Estimates, from a fitted model

For each compound: ML-estimated Debye characteristic temperature [K]; ML-estimated atomic volume [Å³ per atom]
As2BaNiOs is 238, 20.5
CuFeO (copper iron oxide) is 354, 11.39
NdCuSi2 (neodymium copper silicide) is 429, 17.92
LaGaSi3 is 348, 20.2
intermetallic Hg6Pd34Sn2Tb3 is 253, 16.15
Nb4SiIr is 385, 16.44
Nb2TmC is 330, 16.84
TaPPt is 300, 14.78
HoGe2B is 324, 16.49
SrPt2As1.3Si0.7 is 206, 19.26
SrMnNiAs2 (strontium manganese nickel arsenide) is 231, 19.72
intermetallic BaCd2Bi2 is 153, 32.5
LaPt4Si12 (lanthanum platinum silicide) is 326, 16.46
intermetallic Au0.9Co0.1 is 165, 16.39
intermetallic CoTa2Ni [Im-3m] is 280, 14.28
TaAuAs (tantalum gold arsenide) is 223, 17.01
Ir0.96Pt0.04Te2 (iridium platinum telluride) is 204, 23.7
Rh0.0186Te2Ir0.9114 is 227, 23.5
KEuP2H2CO7 [P21/c] is 349, 12.85
Mn2AlO2 (manganese aluminum oxide) is 518, 11.09
Ti2B (titanium boride) is 670, 12.79
Ta2PtI (tantalum platinum iodide) is 166, 20.8
SbTe3 is 151, 32.6
MnPbP3 (manganese lead phosphide) is 286, 18.77
Zr5Ge2.72Ru0.28 is 347, 19.46
intermetallic GaPb is 142, 25.8
Mo3B (molybdenum boride) is 547, 12.90
intermetallic In2MnNi is 258, 16.81
Cs2CoSe2 (cesium cobalt selenide) is 132, 35.2
La6GeOs6 is 182, 23.3
In2.64SiTe1.99Se0.01 is 174, 29.9
Ti4Al2O (titanium aluminum oxide) is 522, 14.31